Machine-learning estimates, not calculations

ML-estimated r2SCAN+rVV10 run on film of platinum (100) on YGa₂ (10-11) finished: W_sep = 4.54 J m⁻²
ML-estimated r2SCAN+rVV10 run on F-43m NiMnSb(100) on P63/mmc InGaO3(11-20) (remark: this method failed a lab check: work of separation) finished: W_sep = 2.29 J m⁻²
ML-estimated r2SCAN+rVV10 run on I41/amd TiO2(112) on P21/m ZrSe3(101) finished: W_sep = 0.4 J m⁻²
ML-estimated r2SCAN+rVV10 run on film of rhodium monotelluride (10-11) on hexagonal molybdenum ditelluride (0001) (remark: this method failed a lab check: work of separation) finished: W_sep = 0.4 J m⁻²
ML-estimated r2SCAN+rVV10 run on film of lanthanum monotelluride (100) on ScPt (110) finished: W_sep = 1.14 J m⁻²
ML-estimated r2SCAN+rVV10 run on film of lithium chloride (100) on scandium oxysulfide (0001) finished: W_sep = 0.29 J m⁻²
ML-estimated r2SCAN+rVV10 run on Immm V3B4(110) on Cmcm YGe(010) finished: W_sep = 3 J m⁻²
ML-estimated r2SCAN+rVV10 run on gold (001)/V-terminated A15-structured trivanadium silicide (001) (remark: this method has passed no lab check, and failed one on pairs that react) finished: W_sep = 3.57 J m⁻²
ML-estimated r2SCAN+rVV10 run on Fm-3m GeTe(111) on P42/mnm MnO2(100) finished: W_sep = 0.94 J m⁻²
ML-estimated r2SCAN+rVV10 run on film of iron (100) on TiAlN₂ (001) [rock salt (100)] finished: W_sep = 4.97 J m⁻²
ML-estimated r2SCAN+rVV10 run on Cmcm ZrSi2(010) on I4/mmm WSi2(001) finished: W_sep = 3.58 J m⁻²
ML-estimated r2SCAN+rVV10 run on film of ScPtSb (110) on gallium(III) selenide (010) finished: W_sep = 1.15 J m⁻²
ML-estimated r2SCAN+rVV10 run on Fd-3m LaRh2(111) on P21/c Pt5Se4(001) finished: W_sep = 2.29 J m⁻²
ML-estimated r2SCAN+rVV10 run on Fm-3m InTe(111) on Fd-3m LuRh2(100) finished: W_sep = 2.6 J m⁻²
ML-estimated r2SCAN+rVV10 run on film of dizirconium silicide (001) on zinc fluoride (100) (remark: this method failed a lab check: work of separation) finished: W_sep = 2.8 J m⁻²
ML-estimated r2SCAN+rVV10 run on C2/c Pd5B2(100) on Pbam Bi2Al4O9(010) (remark: this method failed a lab check: work of separation) finished: W_sep = 0.77 J m⁻²
ML-estimated r2SCAN+rVV10 run on film of titanium diantimonide (112) on lithium peroxide (0001) (remark: this method failed a lab check: work of separation) finished: W_sep = 1.66 J m⁻²
ML-estimated r2SCAN+rVV10 run on film of palladium diantimonide (110) on pentatitanium trisilicide (10-10) finished: W_sep = 3.2 J m⁻²
ML-estimated r2SCAN+rVV10 run on film of titanium trialuminide (112) on tantalum(V) nitride (001) (remark: this method failed a lab check: work of separation) finished: W_sep = 2.13 J m⁻²
ML-estimated r2SCAN+rVV10 run on film of magnesium bismuthate (100) on KNdTe₂ (10-14) finished: W_sep = 2.12 J m⁻²
ML-estimated r2SCAN+rVV10 run on film of silver (110) on lithium iodide (111) (remark: this method failed a lab check: work of separation) finished: W_sep = 0.6 J m⁻²
ML-estimated r2SCAN+rVV10 run on aluminum (001)/Pb-terminated tetragonal perovskite-structured lead titanate (100) (remark: this method failed a lab check: a work of adhesion's change between two substrates) finished: W_sep = 0.68 J m⁻²
ML-estimated r2SCAN+rVV10 run on Cmc21 Sr2Nb2O7(010) on P63/mmc TlInS2(10-12) finished: W_sep = 0.48 J m⁻²
ML-estimated r2SCAN+rVV10 run on R-3m Sb(0001) on Fd-3m YNi2(111) finished: W_sep = 1.91 J m⁻²
ML-estimated r2SCAN+rVV10 run on F-43m InP(110) on Pca21 ZrO2(110) finished: W_sep = 0.73 J m⁻²
ML-estimated r2SCAN+rVV10 run on film of Zr₉S₂ (001) on zirconium nitride (100) finished: W_sep = 2.86 J m⁻²
ML-estimated r2SCAN+rVV10 run on film of TaRu (110) on AlInN₂ (110) [wurtzite (10-10)] (remark: this method failed a lab check: work of separation) finished: W_sep = 3.14 J m⁻²
ML-estimated r2SCAN+rVV10 run on film of titanium (10-10) on germanium (100) (remark: this method failed a lab check: work of separation) finished: W_sep = 3.56 J m⁻²
ML-estimated r2SCAN+rVV10 run on film of krypton difluoride (112) on Hf₂N₂S (01-11) finished: W_sep = 1.38 J m⁻²
ML-estimated r2SCAN+rVV10 run on film of lithium telluride (110) on potassium chloride (100) finished: W_sep = 0.32 J m⁻²
ML-estimated r2SCAN+rVV10 run on film of palladium (111) on In₆WO₁₂ (0001) (remark: this method failed a lab check: work of separation) finished: W_sep = 1.26 J m⁻²
ML-estimated r2SCAN+rVV10 run on film of potassium magnesium fluoride (100) on lanthanum copper oxyselenide (101) finished: W_sep = 0.86 J m⁻²